Predictions of a model fitted to DFT for possibly hypothetical materials (not first-principles results)

We ran ML-HSE06 on cubic GePo3O8 (space group Ia-3) (remark: without LO-TO splitting) and found that its highest-frequency Γ mode without LO–TO splitting is 770 cm⁻¹.
When P0.55Zr0.3Hf0.15Ox glass is calculated with ML-r²SCAN+rVV10 (remark: a learned potential made the glass), the E-modulus is 72 GPa.
When the N_{O} defect in orthorhombic NiS2O5 (space group Pbcn) is calculated with ML-r²SCAN with HSE06 band edges (remark: further charges may be stable), the ε(+/0) − Ev is 0.38 eV.
We ran ML-r²SCAN+rVV10 on orthorhombic La3CoSb (space group Pnma) and found that its plasma frequency is 1.76 eV.
We ran ML-r²SCAN+rVV10 on the (110) surface of Cu2O(NO3)F (space group Fdd2) and found that its surface energy γ is 0.44 J m-2.
We ran ML-r2SCAN on the (010) surface plane of orthorhombic Mg3Pd2Au3 (space group Pmmm) and found that its vacuum work function is 4.32 eV.
When the Cd2SeTe (001)/V2AlC interface is calculated with ML-r2SCAN, the interface energy per unit area is 0.40 J m-2.
When amorphous Hf75Al25 oxynitride with 35% N is calculated with ML-r²SCAN+rVV10 (remark: a learned potential made the glass), the E-modulus is 166 GPa.
We ran ML-r2SCAN on the (111) surface plane of orthorhombic HoFe2SiC (space group Cmcm) and found that its vacuum work function is 3.90 eV.
We ran ML-r²SCAN+rVV10 on hexagonal Ti3SiC2 (0001) on top of cubic HfO2 (111) (remark: this method failed a lab check) and found that its interfacial work of separation is 2.44 J m-2.
We ran ML-r2SCAN on orthorhombic NaAl(BH4)4 (space group Fddd) and found that its ε∞ is 2.30.
We ran ML-r2SCAN on the (112) surface plane of tetragonal WCrB2 (space group I-4m2) and found that its surface energy γ is 2.69 J m-2.
When the PbHfxGe1−xO3 (x = 0.5)/BiGaO3 interface, (001) orientation, at the in-plane lattice constant of SrTiO3 is calculated with an ML model of a dielectric-dependent hybrid + SOC (remark: this method failed a lab check), the VBO (PbHf0.5Ge0.5O3 − BiGaO3) is -0.11 eV.
We ran ML-r2SCAN on rhombohedral Sr3LaRh8 (space group R3m) and found that its estimated bandgap is 0.00 eV.
When the ZnSe/CdSe interface, (001) orientation, at the in-plane lattice constant of ZnTe is calculated with ML-HSE06 + SOC (remark: this method failed a lab check), the CBO (CdSe − ZnSe) is -0.55 eV.
We ran ML-r2SCAN on tetragonal Ag3Hg2Sc3Te8 (space group P-4) and found that its lattice contribution to the thermal conductivity at 300 K (directional average, single isotope per element, r2SCAN + BTE) is 0.40 W/mK.
We ran ML-r²SCAN+rVV10, quasi-harmonic to first order on monoclinic Zr2Ta6Se7O8 (space group C2/m) and found that its r2SCAN-calculated average linear thermal expansivity at T = 300 K is 6.8 ppm/K.
When rhombohedral Sr2NBr (10-11) on top of orthorhombic GeSe (100) is calculated with ML-r²SCAN+rVV10 (remark: this method failed a lab check), the interfacial work of separation is 0.41 J m-2.
When nitrogen diffusion via vacancies in monoclinic LaFeN3 (space group C2/m) (path: the easiest) is calculated with ML-r²SCAN on a learned potential's paths, the migration energy ΔEm is 1.01 eV.
When rhombohedral Al2O3 (01-12) on top of cubic Sc2O3 (100) is calculated with ML-r²SCAN+rVV10 (remark: this method failed a lab check), the interfacial work of separation is 1.68 J m-2.
When Se0.8Ge0.17Sb0.03 glass is calculated with ML-r²SCAN+rVV10 (remark: a learned potential made the glass), the ΔEf is -0.08 eV/atom.
We ran ML-HSE06 on the (110) surface plane of monoclinic La3NaO6 (space group P2/m) (from the bulk band edges) and found that its IP is 5.20 eV.
We ran ML-r²SCAN+rVV10 with HSE06 band edges on Fd-3m MgAl2O4(110) on P3221 SiO2(01-11), fit 3 and found that its VBO (MgAl2O4 − SiO2) is 0.98 eV.
When the (001) surface plane of monoclinic NaCeAgS3 (space group P2_1/m) is calculated with ML-r²SCAN+rVV10, the IP is 4.70 eV.